Estimated by a model fitted to DFT

{"compound": "wurtzite AlN", "system": "Li replacing Al next to Fe replacing Al", "method": "surrogate HSE", "remark": "shallow levels aren't counted", "(0/1-) defect level below the bottom of the conduction band [eV]": 4.46}
{"compound": "monoclinic ZrO2", "system": "N in an interstitial position next to Mg replacing Zr", "method": "surrogate HSE", "association energy (energy released on pairing) for neutral pair from neutral constituents [eV]": 3.7}
{"compound": "ZrHfO4", "space_group": "No. 7", "system": "O self-interstitial next to Na replacing Hf, ordered alloy phase", "method": "surrogate HSE", "association energy (energy released on pairing) for neutral pair from neutral constituents [eV]": 1.69}
{"compound": "zinc-blende SiGe", "system": "Lu replacing Ge next to La replacing Si, ordered alloy phase", "method": "estimated HSE", "association energy (energy released on pairing) for neutral pair from neutral constituents [eV]": 0.97}
{"compound": "bixbyite Y2O3", "system": "Mn–vacancy pair moving on the Y sublattice, 3- charge state", "method": "ML-HSE", "migration barrier [eV]": 2.37}
{"compound": "3C-SiC", "system": "O replacing Si next to Ca replacing C", "method": "ML-HSE", "remark": "shallow levels aren't counted", "(2+/1+) defect level above the top of the valence band [eV]": 0.48}
{"compound": "anatase TiO2", "space_group": "No. 141", "system": "Nb replacing Ti next to Mg replacing Ti", "method": "ML-predicted HSE", "association energy (energy released on pairing) for E_F = E_v + E_g/2 [eV]": 0.2}
{"compound": "cubic BAs", "space_group": "F-43m", "system": "Be on B's site next to N on As's site", "method": "ML-HSE", "association energy (energy released on pairing) for Be_B¹⁻ + N_As⁰ → (Be_B–N_As)¹⁻ [eV]": 0.97}
{"compound": "baddeleyite-type HfO2", "system": "vanadium in an interstitial position next to N replacing O", "method": "ML-HSE", "remark": "shallow levels aren't counted", "(8+/7+) defect level below the bottom of the conduction band [eV]": 5.49}
{"compound": "cubic GaAs", "system": "C in an interstitial position next to Nb replacing Ga", "method": "surrogate HSE", "remark": "shallow levels aren't counted", "(2+/1+) defect level above the top of the valence band [eV]": 0.23}
{"compound": "zinc-blende InP", "space_group": "F-43m", "system": "Cu on In's site next to interstitial Ni", "method": "surrogate HSE", "remark": "shallow levels aren't counted", "(1-/2-) defect level above the top of the valence band [eV]": 1.08}
{"compound": "α-SnO", "system": "As replacing O next to Al replacing Sn", "method": "ML-estimated HSE", "association energy (energy released on pairing) for E_F = E_v + E_g/2 [eV]": 0.64}